Compound  Method  Remark  n-type Schottky barrier height [eV]
cubic CoSi<sub>2</sub> (110)/orthorhombic Rb<sub>2</sub>PtS<sub>2</sub> (011) interface, lattice match 2  ML-r2SCAN+rVV10 with HSE06 band edges  this method failed a lab check  1.72